## Mg3TiO5 (space group C2)
ML-r²SCAN results
high-frequency dielectric constant ε_∞ (r2SCAN): 3.74

## Sr2VO4 (space group I4/mmm)
ML-HSE results
electronic contribution to the dielectric constant: 4.38

## CrNiVO4 (space group C2/m)
ML-r2SCAN+U and HSE06 results
electronic contribution to the dielectric constant: 5.10

## Ag1 Nd1 O24 Si2 Sr3 V6 (space group No. 4)
ML-r²SCAN results
electronic contribution to the dielectric constant: 3.65

## Ca4 Hf3 Mn1 O12 (space group No. 229)
ML-r2SCAN+U and HSE06 results
electronic contribution to the dielectric constant: 4.36

## tellurium trioxide (TeO3) (space group No. 176)
ML-r²SCAN results
electronic contribution to the dielectric constant: 3.42

## C1 Hf3 O4 (space group No. 63)
ML-r²SCAN results
high-frequency dielectric constant ε_∞ (r2SCAN): 5.26

## RbK2Ag3As2 (space group R-3m)
ML-r2SCAN and r2SCAN+rVV10 results
electronic contribution to the dielectric constant: 7.53

## Cs2Br3 (space group C2/m)
ML-HSE results
electronic contribution to the dielectric constant: 2.81

## lithium pyrophosphate (Li4P2O7) (space group No. 2)
ML-HSE results
electronic contribution to the dielectric constant: 2.29

## CaSn4Te5 (space group Cmmm)
ML-r²SCAN results
electronic contribution to the dielectric constant: 27.7

## Bi1 Li7 Se2 (space group No. 71)
ML-HSE results
electronic contribution to the dielectric constant: 5.80

## Co1 O9 Sr3 Ta2 (space group No. 164)
ML-HSE results
electronic contribution to the dielectric constant: 4.13

## Mo1 O12 Sm6 (space group No. 148)
ML-r²SCAN results
electronic contribution to the dielectric constant: 4.57

## Al2 O5 Sn1 (space group No. 2)
ML-HSE results
electronic contribution to the dielectric constant: 3.31

## As5 Cu1 Hg1 Si3 (space group No. 5)
ML-r²SCAN results
high-frequency dielectric constant ε_∞ (r2SCAN): 16.3